Surrogate-model predictions

{"compound": "monoclinic HfO2", "system": "pair made of Fe at an interstitial site and Sn substituting for Hf", "method": "ML-predicted hybrid DFT (HSE06)", "binding energy (positive if they attract) (Fermi level at mid-gap) [eV]": 0.17}
{"compound": "β-Si3N4", "space_group": "P63/m", "system": "Ge on Si's site next to Li on Si's site", "method": "surrogate hybrid DFT (HSE06)", "binding energy (positive if they attract) (Ge_Si(0) + Li_Si(-1) → Ge_Si–Li_Si(-1)) [eV]": 0.19}
{"compound": "hexagonal La2O3", "system": "pair made of interstitial O and Mg substituting for La", "method": "ML-hybrid DFT (HSE06)", "binding energy (positive if they attract) (Mg_La(-1) + O_i(0) → Mg_La–O_i(-1)) [eV]": 0.33}
{"compound": "wurtzite ZnO", "space_group": "P63mc", "system": "Al on Zn's site next to Se on O's site", "method": "ML-predicted hybrid DFT (HSE06)", "binding energy (positive if they attract) (Fermi level at the conduction band's bottom) [eV]": -0.19}
{"compound": "m-ZrO2", "system": "pair made of Sc substituting for Zr and In substituting for Zr", "method": "ML-estimated hybrid DFT (HSE06)", "binding energy (positive if they attract) (Fermi level at the conduction band's bottom) [eV]": -0.14}
{"compound": "cubic BAs", "system": "pair made of Si substituting for As and Na substituting for B", "method": "ML-predicted hybrid DFT (HSE06)", "binding energy (positive if they attract) (Na_B(0) + Si_As(-1) + h⁺ → Na_B–Si_As(0)) [eV]": 0.87}
{"compound": "zinc-blende Si0.5Ge0.5", "space_group": "F-43m", "system": "pair made of As substituting for Si and Al substituting for Ge, alloy with ordered site occupancy", "method": "ML-hybrid DFT (HSE06)", "binding energy (positive if they attract) (Al_Ge(-1) + As_Si(+1) → Al_Ge–As_Si(0)) [eV]": 0.68}
{"compound": "ZB GaAs", "system": "pair made of Si substituting for As and P substituting for As", "method": "ML-predicted hybrid DFT (HSE06)", "binding energy (positive if they attract) (P_As(0) + Si_As(-1) → P_As–Si_As(-1)) [eV]": 0.02}
{"compound": "HfZrO4", "space_group": "Pc", "system": "Al on Hf's site next to Na on Zr's site, an ordered alloy", "method": "surrogate hybrid DFT (HSE06)", "binding energy (positive if they attract) (Al_Hf(0) + Na_Zr(0) → Al_Hf–Na_Zr(0)) [eV]": 1.4}
{"compound": "monoclinic Ga2O3", "system": "pair made of interstitial O and Zn substituting for Ga", "method": "ML-hybrid DFT (HSE06)", "binding energy (positive if they attract) (Zn_Ga(-1) + O_i(-2) → Zn_Ga–O_i(-3)) [eV]": -0.63}
{"compound": "cubic In2O3", "system": "pair made of Ti substituting for In and N substituting for O", "method": "ML-estimated hybrid DFT (HSE06)", "binding energy (positive if they attract) (N_O(-1) + Ti_In(+1) → N_O–Ti_In(0)) [eV]": 0.55}
{"compound": "zircon-type HfSiO4", "system": "pair made of Te substituting for O and Mg substituting for Si", "method": "ML-hybrid DFT (HSE06)", "binding energy (positive if they attract) (Mg_Si(-2) + Te_O(+1) → Mg_Si–Te_O(-1)) [eV]": 1.95}
{"compound": "InGaZnO4", "space_group": "P2/m", "system": "pair made of Mn at an interstitial site and Al substituting for Zn, alloy with ordered site occupancy", "method": "estimated hybrid DFT (HSE06)", "binding energy (positive if they attract) (between neutral defects) [eV]": 0.01}
{"compound": "low quartz (SiO2)", "system": "pair made of H at an interstitial site and Ga substituting for Si", "method": "ML-hybrid DFT (HSE06)", "binding energy (positive if they attract) (Ga_Si(-1) + H_i(-1) → Ga_Si–H_i(-2)) [eV]": -0.81}
{"compound": "α-GaN", "system": "pair made of vanadium at an interstitial site and Si substituting for Ga", "method": "surrogate hybrid DFT (HSE06)", "binding energy (positive if they attract) (Si_Ga(+1) + vanadium_i(0) → Si_Ga–vanadium_i(+1)) [eV]": 0.24}
{"compound": "2H-MoS2", "space_group": "P63/mmc", "system": "Hf on Mo's site next to Si on Mo's site", "method": "ML-estimated hybrid DFT (HSE06)", "binding energy (positive if they attract) (Hf_Mo(0) + Si_Mo(0) → Hf_Mo–Si_Mo(0)) [eV]": 0.37}
{"compound": "rhombohedral LaAlO3", "space_group": "R-3c", "system": "Lu on La's site next to a vacancy of La", "method": "estimated hybrid DFT (HSE06)", "binding energy (positive if they attract) (Lu_La(0) + v_La(-1) → Lu_La–v_La(-1)) [eV]": 0.25}
{"compound": "h-BN", "space_group": "P63/mmc", "system": "C on B's site next to interstitial F", "method": "ML-predicted hybrid DFT (HSE06)", "binding energy (positive if they attract) (between neutral defects) [eV]": 4.46}
{"compound": "tungstenite (WS2)", "space_group": "P63/mmc", "system": "pair made of C substituting for W and Ag substituting for W", "method": "ML-estimated hybrid DFT (HSE06)", "binding energy (positive if they attract) (Ag_W(-2) + C_W(-1) → Ag_W–C_W(-3)) [eV]": 0.22}
{"compound": "w-AlN", "system": "pair made of Lu substituting for Al and As substituting for N", "method": "estimated hybrid DFT (HSE06)", "binding energy (positive if they attract) (As_N(+2) + Lu_Al(0) → As_N–Lu_Al(+2)) [eV]": 0.51}
{"compound": "2H-WSe2", "system": "pair made of Ti substituting for W and Mo substituting for W", "method": "ML-hybrid DFT (HSE06)", "binding energy (positive if they attract) (Fermi level at the valence band's top) [eV]": -0.09}
{"compound": "α-SnO", "space_group": "P4/nmm", "system": "pair made of Fe at an interstitial site and In substituting for Sn", "method": "ML-estimated hybrid DFT (HSE06)", "binding energy (positive if they attract) (In_Sn(-1) + Fe_i(+2) → In_Sn–Fe_i(+1)) [eV]": 0.69}
{"compound": "4H-SiC", "system": "pair made of O substituting for C and As substituting for C", "method": "ML-predicted hybrid DFT (HSE06)", "binding energy (positive if they attract) (As_C(+1) + O_C(+2) → As_C–O_C(+3)) [eV]": -0.77}
{"compound": "ZB InP", "system": "pair made of Mn at an interstitial site and O substituting for P", "method": "ML-predicted hybrid DFT (HSE06)", "binding energy (positive if they attract) (O_P(+1) + Mn_i(0) → O_P–Mn_i(+1)) [eV]": 0.52}